Calculated results with some random noise added

## SiC in F-43m, Sb migration by the interstitial mechanism, 3C, charge +3
approximate DFT (r2SCAN) results
remark: r2SCAN's barrier changed by -0.59 eV from the smaller supercell to the larger, so it may not be converged in the cell's size; In r2SCAN a form with the displaced host atom further from the guest, or the host further rearranged, lies up to 0.5 eV below the lowest compact form
E_m (3D): 3.46 eV

## ZrSiO4 in I41/amd, Ni migration by the interstitial mechanism, zircon-type, charge 0
approximate hybrid DFT (HSE06) results
migration energy (E_m) parallel to [0 0 1]: 0.11 eV